{"formula": "ZnO(10-10) contacted by Ti5Si3", "xc": "ML-r2SCAN with HSE06 band edges", "remark": "this method failed a lab check", "electron barrier [eV]": -0.19}
{"formula": "intermetallic Mg2RuSn (110)", "sg": "F-43m", "xc": "ML-r²SCAN", "surface energy [J/m2]": 0.90}
{"formula": "Sn4SbSe7", "sg": "Cm", "xc": "ML-r²SCAN", "plasma frequency [eV]": 1.92}
{"formula": "GaAs0.1875Sb0.8125/Al0.4375Ga0.5625Sb on Hg0.125Mg0.875Se(001)", "xc": "ML-HSE06 with spin–orbit coupling", "remark": "this method failed a lab check", "hole barrier from the first layer into the second [eV]": 0.05}
{"formula": "cesium strontium manganese chloride (Cs2SrMnCl6)", "sg": "Fm-3m", "xc": "ML-r2SCAN+U", "energy of formation [eV/atom]": -2.31}
{"formula": "trigonal PtSe2(0001) deposited on cubic Si(100), lattice match 2", "xc": "ML-r2SCAN+rVV10", "remark": "this method failed a lab check", "work of separation [J/m²]": 0.90}
{"formula": "cesium hafnium rhenium nitride (CsHfReN4)", "sg": "Pna2_1", "xc": "ML-HSE06", "predicted band gap [eV]": 3.09}
{"formula": "BaVSeO6", "sg": "P-31c", "xc": "ML-r²SCAN", "bulk modulus [GPa]": 105}
{"formula": "lithium mercury tin fluoride (Li2HgSnF8)", "sg": "Cmmm", "xc": "ML-HSE06", "predicted band gap [eV]": 4.72}
{"formula": "BaTi14Nb22Pt7N27", "sg": "C2", "xc": "ML-r2SCAN, quasi-harmonic to first order", "mean linear thermal expansion at 300 K by r2SCAN [10⁻⁶/K]": 6.4}
{"formula": "potassium lithium niobium oxide (KLi4NbO5)", "sg": "P-1", "case": "N_O defect", "xc": "ML-r2SCAN with HSE06 band edges", "remark": "further charges may be stable", "transition level above valence band (0/-1) [eV]": 1.95}
{"formula": "AlGaAs2(001) contacted by LuB2", "xc": "ML-r2SCAN with HSE06 band edges", "remark": "this method failed a lab check", "electron barrier [eV]": 0.67}